ML-r²SCAN+rVV10 gives a (0001) slab of trigonal Ca2In2O5 (P-3m1, No. 164) an ionization potential of 6.63 eV. ML-r2SCAN predicts that amorphous Si64Ti36 oxynitride with 65% N (remark: a learned potential made the glass) has a static relative permittivity εr of 13.4. ML-r2SCAN gives triclinic Zr2TiO6 (P-1, No. 2) a predicted VBM–CBM gap of 3.59 eV. ML-r²SCAN with hybrid band edges predicts that the a-Tm0.9Y0.1O1.5/Ga2AsSb interface (remark: a learned potential made the glass; this method failed a lab check; 4f levels left out) has a conduction-band offset ΔEc (insulator relative to the semiconductor) of 2.32 eV. ML-r2SCAN predicts that amorphous In81Ge9Si7P3 oxide (remark: a learned potential made the glass) has a static relative permittivity εr of 14.4. ML-r2SCAN gives Rh3PdGa4 (R3) an electron-phonon resistivity at 300 K of 34.3 uOhm cm. ML-r2SCAN gives rhombohedral Ce3Th2Ti6Nb9N20 (R-3m, No. 166) a shear modulus G of 150 GPa. ML-r2SCAN predicts that tetragonal Ta3V3Sb2 (P4/mmm, No. 123) has a bulk modulus K of 165 GPa. ML-r2SCAN predicts that BeAl4As4Se (R3m) has a mean linear CTE at 300 K of 5.2 ×10⁻⁶ K⁻¹. ML-HSE06 predicts that a (001) slab of orthorhombic CoNb2O6 (Pbcn, No. 60) (from the bulk band edges) has an ionization potential of 7.84 eV. ML-r²SCAN+rVV10 gives zirconium trisulfide monolayer/cadmium(0001) a work of separation without relaxation of 0.46 J m-2. ML-r²SCAN+rVV10 gives tin monoxide monolayer/gold(111) a work of separation without relaxation of 1.12 J m-2.